Surrogate-model predictions for possibly hypothetical materials (not first-principles results).

When Mg3BeS4 [R3m] is calculated with ML-r2SCAN, the predicted V(∂Eg^dir/∂V) is -2.26 eV.

We ran ML-r2SCAN on Ca₂O₇P₂ [No. 12] and found that its predicted V(∂Eg^dir/∂V) is -4.94 eV.

When F₄Sn [No. 19] is calculated with ML-r²SCAN+rVV10, the predicted V(∂Eg^dir/∂V) is -0.63 eV.

When MnIn(PO4)2 [P-1] is calculated with ML-r2SCAN, the predicted V(∂Eg^dir/∂V) is -0.73 eV.

We ran ML-r2SCAN on NaVO3 [R-3c] and found that its predicted V(∂Eg^dir/∂V) is -0.34 eV.

When Hf₂NbO₆ [No. 39] is calculated with ML-r²SCAN+U, the predicted V(∂Eg^dir/∂V) is 0.86 eV.

When I₂LiRb [No. 63] is calculated with ML-r²SCAN+rVV10, the predicted V(∂Eg^dir/∂V) is -2.31 eV.

We ran ML-r²SCAN+U on Bi₂F₈Mn [No. 12] and found that its predicted V(∂Eg^dir/∂V) is -0.18 eV.

We ran ML-r2SCAN on CaS₄Sr₃ [No. 65] and found that its predicted V(∂Eg^dir/∂V) is 2.09 eV.

When N₄SiSr₄ [No. 2] is calculated with ML-r2SCAN, the predicted V(∂Eg^dir/∂V) is -3.13 eV.

We ran ML-r²SCAN+U on Ca₅Ge₆NiO₁₈ [No. 2] and found that its predicted V(∂Eg^dir/∂V) is -2.67 eV.

When BaCu₃La₃Sr₂Te₉ [No. 4] is calculated with ML-r²SCAN+rVV10, the predicted V(∂Eg^dir/∂V) is 2.05 eV.

When CoO₃V [No. 11] is calculated with ML-r²SCAN+rVV10, the predicted V(∂Eg^dir/∂V) is 1.63 eV.

We ran ML-r²SCAN+rVV10 on Br₂CdTe₂ [No. 12] and found that its predicted V(∂Eg^dir/∂V) is 1.27 eV.

When As₂Ge₂PtS₆Se₃ [No. 1] is calculated with ML-r²SCAN+rVV10, the predicted V(∂Eg^dir/∂V) is 1.51 eV.

We ran ML-r²SCAN+U on Cs₃Mo₂O₈ [No. 15] and found that its predicted V(∂Eg^dir/∂V) is 0.19 eV.

We ran ML-r²SCAN+rVV10 on Cd₂InLiTe₄ [No. 121] and found that its predicted V(∂Eg^dir/∂V) is -3.03 eV.

When Ru₂Si₃ [No. 116] is calculated with ML-r2SCAN, the predicted V(∂Eg^dir/∂V) is -0.27 eV.

We ran ML-r²SCAN+rVV10 on C₈H₆BrNS [No. 19] and found that its predicted V(∂Eg^dir/∂V) is 1.12 eV.

We ran ML-r2SCAN on As₁₆Hg₃Mg [No. 2] and found that its predicted V(∂Eg^dir/∂V) is -0.81 eV.

We ran ML-r²SCAN+rVV10 on GaLiSe₂ [No. 115] and found that its predicted V(∂Eg^dir/∂V) is -3.42 eV.

We ran ML-r2SCAN on AgBi₈Ge₂S₁₇SrY [No. 44] and found that its predicted V(∂Eg^dir/∂V) is 1.30 eV.

We ran ML-r²SCAN+rVV10 on La3Ag3TiSe8 [R-3m] and found that its predicted V(∂Eg^dir/∂V) is 1.54 eV.

We ran ML-r2SCAN on Ga₂Se₄Zn [No. 82] and found that its predicted V(∂Eg^dir/∂V) is -3.19 eV.

We ran ML-r2SCAN on BBaF₆Y [No. 1] and found that its predicted V(∂Eg^dir/∂V) is -2.84 eV.

When Al₂Cu₃LuO₆ [No. 123] is calculated with ML-r2SCAN, the predicted V(∂Eg^dir/∂V) is -3.92 eV.

When Ca₃CeO₆ [No. 14] is calculated with ML-r2SCAN, the predicted V(∂Eg^dir/∂V) is -0.33 eV.

When Bi2FeAcO6 [P21/c] is calculated with ML-r²SCAN+U, the predicted V(∂Eg^dir/∂V) is 0.87 eV.

When AlMg₂O₆Sb [No. 14] is calculated with ML-r2SCAN, the predicted V(∂Eg^dir/∂V) is -10.30 eV.

We ran ML-r²SCAN+U on TlCr2BO6 [R3] and found that its predicted V(∂Eg^dir/∂V) is -1.42 eV.

We ran ML-r²SCAN+rVV10 on BiFSrTe₂ [No. 129] and found that its predicted V(∂Eg^dir/∂V) is 1.41 eV.

When Nb₃O₁₈SbSr₈ [No. 165] is calculated with ML-r2SCAN, the predicted V(∂Eg^dir/∂V) is -1.86 eV.